Estimated by a model fitted to DFT

## α-quartz SiO2, Ca_Si-P_Si complex
ML-predicted HSE06 results
complex binding energy for total charge 0: 1.89 eV

## wurtzite ZnO, Sn at a Zn site next to an extra, interstitial Mn atom
ML-estimated HSE06 results
complex binding energy for total charge +2: 0.16 eV

## crystalline InGaZnO4, with Ga and Zn ordered in rows, K on Zn's site next to Li on Zn's site
estimated HSE06 results
binding energy associated with K_Zn(-1) + Li_Zn(-1) → K_Zn–Li_Zn(-2): -0.22 eV

## corundum (Al2O3), F-on-O substitution with one Co atom in an interstitial position as its nearest neighbour
ML-estimated HSE06 results
binding energy (positive if they attract) (Fermi level at the valence band's top): -1.12 eV

## monoclinic HfO2 [P21/c], Ta replacing a Hf atom next to a C atom at an interstitial site
ML-estimated HSE06 results
pair binding energy at total charge -2: 0.82 eV

## wurtzite AlN, B at an Al site paired with W at an Al site
estimated HSE06 results
stabilization energy of the pair in B_Al(0) + W_Al(+1) → B_Al–W_Al(+1): 0.31 eV

## monoclinic ZrO2, one Ba atom in place of a host Zr atom in the first coordination shell of a single Al atom replacing Zr
surrogate HSE06 results
binding energy for E_F pinned at mid-gap: 0.57 eV

## diamond cubic Si, K_Si substitutional defect with Nb substituting for Si as its nearest neighbour
surrogate HSE06 results
binding energy (positive if they attract) (K_Si(+1) + Nb_Si(+1) → K_Si–Nb_Si(+2)): 0.69 eV